Within ML-r²SCAN, Sc2SiO4F2 (space group Pnma) is found to have a gravimetric heat capacity at constant volume (298 K) of 0.726 J g⁻¹ K⁻¹.